Approximate values from a learned model for materials that may not exist.

[ML-r2SCAN+rVV10] Fe₄H₁₀Cl₄O₂Rh (No. 9): hole effective mass = 25.2 mₑ
[ML-r2SCAN+rVV10] Fr3AuI6 (Immm): average electron effective mass = 0.73 mₑ